(01-13)-oriented trigonal iron thiogallate surface
functional: ML-r²SCAN+rVV10
ionization potential: 4.81 eV

(Ce,Zr)Ox-inserted amorphous SiO2/HfO2 (inserted cations: 75% Ce, 25% Zr)
functional: ML-r²SCAN
remark: a learned potential made the glass; this method failed a lab check; the HfO2 is largely crystalline
ΔVt: -0.440 V

NbZr2C3 (space group Pnma), neutral carbon monovacancy, C-rich conditions
functional: ML-r²SCAN
defect formation enthalpy ΔHf: 0.39 eV

ordered Ga0.75Sc0.25N (space group Cm)
functional: ML-r²SCAN
direction-averaged coefficient of linear thermal expansion (CLTE) at 300 K: 3.8 ×10⁻⁶ K⁻¹

NbMgO3F (space group P2_1/m)
functional: ML-r²SCAN+U
formation energy per atom: -3.18 eV per atom

GaAlSb2 (space group I-42d), (110) surface
functional: ML-r²SCAN
surface energy per unit area: 0.62 J/m^2

non-crystalline Se0.52As0.36Sb0.12
functional: an ML model of a learned potential
volumetric mass density: 4.52 g/cm³

non-crystalline Se0.4Ge0.36Si0.13Te0.11
functional: ML-HSE06
remark: a learned potential made the glass
estimated Eg excluding tail states: 1.81 eV